ML estimates for real and hypothetical materials

Compound & Symmetry & Method & Vibrational free energy at 50 K [meV atom⁻¹] \\
\hline
Be2AmSi2O7 & Pmn21 & ML-r²SCAN & 96.8 \\
Sr$_{4}$P$_{2}$O & I4/mmm & ML-r²SCAN & 29.0 \\
NiCuZnGa intermetallic & P4mm & ML-r²SCAN & 28.6 \\
yttrium bismuth oxide (Y$_{3}$BiO$_{6}$) & C2/m & ML-r²SCAN & 53.4 \\
SrCaCu$_{2}$Ge$_{4}$O$_{12}$ & Pmma & ML-r²SCAN & 69.5 \\
RbNH₂SO₃ & #13 & ML-r²SCAN & 145.3 \\
niobium cobalt carbide (NbCo$_{3}$C) & Pm$\bar{3}$m & ML-r²SCAN & 50.3 \\
Ti$_{3}$Ag intermetallic & P3$_{1}$21 & ML-r²SCAN & 32.1 \\
RaZn4P8 & C2/m & ML-r²SCAN & 43.0 \\
Ni$_{2}$SiS$_{4}$ & Pnma & ML-r²SCAN & 48.6 \\
Al$_{3}$Ge$_{2}$Sb$_{3}$ & R3m & ML-r²SCAN & 35.2 \\
SrCaP$_{3}$O$_{2}$N$_{5}$ & P2$_{1}$/c & ML-r²SCAN & 97.6 \\